1. CuZn (110) coating on C (110) (diamond structure): ML-r2SCAN+rVV10 separation between the metal and substrate slabs 1.81 Å
2. RbCdSbRuCl₁₁ in Cmcm: ML-r2SCAN+rVV10 ΘD 168 K
3. SrSc₂Si₃O₁₀ in P2₁/m, temp. 300 K: ML-r²SCAN mode-heat-capacity-weighted average anharmonic linewidth as a percentage of frequency 1.45
4. Sc₇Sn₃Zr₂ in Cmmm: ML-r²SCAN reflectivity (633 nm) 50.2 %
5. AlAs/InGaAs (In content 62.5%) heterostructure on a (001) InAs₀.₅P₀.₅ substrate: ML-HSE06 + SOC estimated Eg(AlAs) 1.45 eV
6. CaLa₈Tl₃Ni₄ in P4̄3m: ML-r²SCAN reflectivity (633 nm) 54.2 %
7. Rh₆Ag₅Ge in Cmmm: ML-r²SCAN abs. cross section per particle volume (small sphere in water, 400–700 nm) 18.5 μm²/μm³
8. BaGd₂SrO₅ in Immm: ML-r²SCAN E(lowest non-FM order) − E(FM) -5 meV per magnetic atom